The ML-estimated bandgap of Fe$_{1.75}$Co$_{0.25}$V$_2$O$_7$ (iron cobalt vanadium oxide) is generally given as 1.23 eV.
The ML-estimated bandgap of CeO$_{10}$Sr$_2$TeY$_2$ is generally given as 3.94 eV.
The ML-estimated bandgap of Pb$_{0.94}$Ag$_{0.06}$Se (lead silver selenide) is generally given as 0.25 eV.
The ML-estimated bandgap of CsPbI$_{0.56}$Br$_{2.44}$ is generally given as 2.33 eV.
The ML-estimated bandgap of C4H6S4Tc0.85Pd0.15 is generally given as 2.37 eV.
The ML-estimated bandgap of In$_{0.9}$Ga$_{0.1}$W$_2$AgO$_8$ is generally given as 2.48 eV.
The ML-estimated bandgap of Cd$_4$Ge$_{0.95}$Si$_{0.05}$S$_6$Co$_{0.005}$ is generally given as 2.32 eV.
The ML-estimated bandgap of Cs$_6$Al$_{0.95}$In$_{0.05}$P$_3$ (cesium aluminum indium phosphide) is generally given as 1.03 eV.